These calculated values have been blurred a little, so none is exact

silicon, pair made of a gallium substitutional and a tellurium substitutional by approximate HSE06 hybrid DFT → binding energy (positive if they attract) (Ga_Si(-1) + Te_Si(+1) → Ga_Si–Te_Si(0)) 1.24 eV
CaF2 (Fm-3m), Y on Ca's site next to a vacancy of Ca by approximate HSE06 hybrid DFT (remark: the host may rearrange around Y_Ca–v_Ca(+1); the host may rearrange around v_Ca(0)) → binding energy (positive if they attract) (Y_Ca(+1) + v_Ca(0) → Y_Ca–v_Ca(+1)) 0.26 eV
β-Si3N4 (P63/m), C on Si's site next to Ge on Si's site by approximate HSE06 hybrid DFT (remark: the host may rearrange around C_Si–Ge_Si(-4); some electrons of C_Si–Ge_Si(-4) may be the host's own; C_Si–Ge_Si(-4) may not be converged) → transition level above valence band (-2/-4) 5.58 eV
cadmium telluride, pair made of a silver-for-cadmium substitution and a phosphorus-for-tellurium substitution by approximate HSE06 hybrid DFT → binding energy (positive if they attract) (Ag_Cd(-1) + P_Te(-1) → Ag_Cd–P_Te(-2)) -0.5 eV
Si2N2O (Cmc21), B on Si's site by approximate HSE06 hybrid DFT → transition level above valence band (0/-1) 0.67 eV
bixbyite yttrium oxide (Ia-3), ruthenium diffusing interstitially, q=+1, unpaired electrons: 1 by approximate r2SCAN meta-GGA (remark: If the spin changes on the way, to 3 unpaired electrons, the barrier in r2SCAN could be as low as 2.10 eV; If the spin changes on the way, to 3 unpaired electrons, the barrier in HSE06 could be as low as 2.14 eV) → migration barrier (in all three dimensions) 2.76 eV
θ-alumina (C2/m), carbon diffusing interstitially, q=-2 by approximate r2SCAN meta-GGA → migration barrier (along [0 1 0]) 1.01 eV
gallium nitride, pair made of an arsenic-for-nitrogen substitution and an iron-for-gallium substitution by approximate HSE06 hybrid DFT → binding energy (positive if they attract) (As_N(+1) + Fe_Ga(0) → As_N–Fe_Ga(+1)) 1.13 eV
HZO (Pc), pair made of a strontium-for-hafnium substitution and a tantalum-for-hafnium substitution, an ordered alloy by approximate HSE06 hybrid DFT → binding energy (positive if they attract) (Sr_Hf(-2) + Ta_Hf(+1) → Sr_Hf–Ta_Hf(-1)) 0.48 eV
zinc oxide, pair made of a tin-for-zinc substitution and an interstitial hydrogen atom by approximate HSE06 hybrid DFT → binding energy (positive if they attract) (Fermi level at the conduction band's bottom) 1.06 eV
4H-silicon carbide, pair made of a titanium-for-silicon substitution and a carbon-site vacancy by approximate HSE06 hybrid DFT → binding energy (positive if they attract) (Ti_Si(0) + v_C(-1) → Ti_Si–v_C(-1)) 2.93 eV
gallium arsenide, pair made of a beryllium-for-gallium substitution and an oxygen-for-arsenic substitution by approximate HSE06 hybrid DFT (remark: the host may rearrange around Be_Ga–O_As(-2)) → transition level above valence band (0/-2) 1.39 eV
rhombohedral lanthanum aluminate, aluminum-site vacancy by approximate HSE06 hybrid DFT (remark: the host may rearrange around v_Al(+1)) → transition level above valence band (+1/0) 0.74 eV
bulk 2H-molybdenum disulfide (P6₃/mmc), V_S-mediated Cl_S diffusion, q=+1 by approximate r2SCAN meta-GGA (remark: In r2SCAN, at the highest saddle, a mostly empty level lies below the host's valence edge, so the defect may not quite hold this charge there) → migration barrier (within the (0 0 1) plane) 3.16 eV
beta-gallium oxide (C2/m), pair made of a nitrogen-for-oxygen substitution and a nitrogen-for-oxygen substitution by approximate HSE06 hybrid DFT → binding energy (positive if they attract) (Fermi level at the host's own trapped hole's level) -1.07 eV
quartz (silica) (P3₂21), pair made of a gallium-for-silicon substitution and a magnesium-for-silicon substitution by approximate HSE06 hybrid DFT → transition level below conduction band (0/-1) 5.12 eV
bixbyite indium oxide, pair made of a silicon-for-indium substitution and a tin-for-indium substitution by approximate HSE06 hybrid DFT → binding energy (positive if they attract) (Si_In(+1) + Sn_In(+1) → Si_In–Sn_In(+2)) 0.29 eV
indium phosphide, pair made of a beryllium-for-indium substitution and a phosphorus antisite on the indium site by approximate HSE06 hybrid DFT → transition level above valence band (+1/0) 0.65 eV
AlN (P63mc), Br migration by the interstitial mechanism, wurtzite, charge +1 by approximate HSE06 hybrid DFT (remark: In r2SCAN another form that isn't compact lies up to 0.2 eV below the one that the barrier counts from) → migration barrier (in all three dimensions) 1.55 eV
diamond-cubic carbon (Fd-3m), manganese diffusing interstitially, q=+1 by approximate HSE06 hybrid DFT → migration barrier (in all three dimensions) 1.87 eV
monoclinic hafnium oxide (P2₁/c), pair made of a calcium-for-hafnium substitution and a nitrogen-for-oxygen substitution by approximate HSE06 hybrid DFT (remark: the host may rearrange around N_O(+3)) → binding energy (positive if they attract) (Ca_Hf(-2) + N_O(+3) → Ca_Hf–N_O(+1)) 2.23 eV
rhombohedral lithium tantalate (R3c), aluminum diffusing interstitially, q=+3 by approximate HSE06 hybrid DFT → migration barrier (within the (0 0 1) plane) 2.5 eV
antiferrodistortive strontium titanate, iron-for-titanium substitution by approximate HSE06 hybrid DFT (remark: sensitive to the host's soft mode; the perfect host can distort, which the reference lacks) → transition level above valence band (+1/-1) 1.29 eV
ZnTe (F-43m), Al on Zn's site next to Al on Zn's site by approximate HSE06 hybrid DFT → binding energy (positive if they attract) (Al_Zn(+1) + Al_Zn(+1) + 2 e⁻ → Al_Zn–Al_Zn(0)) 0.47 eV
monoclinic zirconia (P2₁/c), pair made of a calcium-for-zirconium substitution and an interstitial hydrogen atom by approximate HSE06 hybrid DFT → binding energy (positive if they attract) (Fermi level at the conduction band's bottom) -0.09 eV
hexagonal lanthanum oxide (P-3m1), pair made of an oxygen-site vacancy and an oxygen-site vacancy by approximate HSE06 hybrid DFT → transition level above valence band (0/-1) 4.8 eV
zircon (ZrSiO₄), pair made of an aluminum-for-silicon substitution and a lanthanum-for-zirconium substitution by approximate HSE06 hybrid DFT (remark: the host may rearrange around Al_Si–La_Zr(+1)) → transition level above valence band (+1/-1) 0.58 eV
zinc-blende ZnS (F-43m), gold diffusing interstitially, q=+1 by approximate r2SCAN meta-GGA → migration barrier (in all three dimensions) 0.46 eV
wurtzite beryllium oxide, pair made of a fluorine-for-oxygen substitution and a beryllium-site vacancy by approximate HSE06 hybrid DFT → transition level above valence band (+2/+1) 0.07 eV
anatase titanium dioxide (I4₁/amd), pair made of a fluorine-for-oxygen substitution and a nitrogen-for-oxygen substitution by approximate HSE06 hybrid DFT → binding energy (positive if they attract) (between neutral defects) 2.41 eV
magnesium oxide, V_O-mediated Cl_O diffusion, q=+3 by approximate HSE06 hybrid DFT → migration barrier (in all three dimensions) 1.65 eV
aluminum arsenide, pair made of a beryllium-for-aluminum substitution and a carbon-for-arsenic substitution by approximate HSE06 hybrid DFT → binding energy (positive if they attract) (Be_Al(-1) + C_As(-1) + h⁺ → Be_Al–C_As(-1)) -0.35 eV